Compound; Space group; System; Functional; Result
Sn₂TeO; #4; -; ML-DFT (r2SCAN); shear elastic modulus 12 GPa
Na₄BiInO₆; #5; (301̄) slab, from the bulk band edges; ML-DFT (r2SCAN); ionization potential 5.6 eV
Tl2RbMn2Br7; I4/mmm; -; ML-r²SCAN+U+rVV10; effective mass of holes 2.5 m_e
Sr₅ZrGe₄O₁₅; #166; -; ML-DFT (r2SCAN); CBM effective mass 0.3 m_e